Machine-learning estimates, not calculations

{"compound": "CaPdF₆ (01-12)/YPO₄ (110) stack", "method": "ML-estimated r²SCAN+rVV10", "work of separation [J/m²]": 0.63}
{"compound": "TiAlN₂ (001) [rock salt (100)]/Al (110) stack", "method": "ML-estimated r²SCAN+rVV10", "work of separation [J/m²]": 1.54}
{"compound": "Pm-3m PrMg(110) on P213 RhSi(110)", "method": "ML-estimated r²SCAN+rVV10", "work of separation [J/m²]": 2.93}
{"compound": "Re(0001) on Na2O(110) (antifluorite structure)", "method": "ML-estimated r²SCAN+rVV10", "remark": "this method failed a lab check: a work of adhesion's change between two substrates", "work of separation [J/m²]": 1.23}
{"compound": "Im-3m Nb(100) on R3m MoS2(0001)", "method": "ML-estimated r²SCAN+rVV10", "remark": "this method failed a lab check: work of separation", "work of separation [J/m²]": 2.15}
{"compound": "Fm-3m Rh(111) on P63/mmc Nb2AlC(0001)", "method": "ML-estimated r²SCAN+rVV10", "work of separation [J/m²]": 6.1}
{"compound": "PdAs₂ (110)/hexagonal NbN (10-12) stack", "method": "ML-estimated r²SCAN+rVV10", "work of separation [J/m²]": 3.26}
{"compound": "Pt (100)/RbLaS₂ (10-14) stack", "method": "ML-estimated r²SCAN+rVV10", "remark": "this method failed a lab check: work of separation", "work of separation [J/m²]": 1.61}
{"compound": "Pm-3m NbRh3(110) on R-3m NaN3(11-20)", "method": "ML-estimated r²SCAN+rVV10", "remark": "this method failed a lab check: work of separation", "work of separation [J/m²]": 0.91}
{"compound": "Os (0001)/NbO (110) interface", "method": "ML-estimated r²SCAN+rVV10", "remark": "this method has passed no lab check, and failed one on pairs that react", "work of separation [J/m²]": 4.03}
{"compound": "Co₂Al₉ (011)/LiRhO₂ (0001) stack", "method": "ML-estimated r²SCAN+rVV10", "remark": "this method failed a lab check: work of separation", "work of separation [J/m²]": 1.3}
{"compound": "Dy (10-10)/NdSe₂ (100) stack", "method": "ML-estimated r²SCAN+rVV10", "remark": "this method failed a lab check: work of separation", "work of separation [J/m²]": 1.77}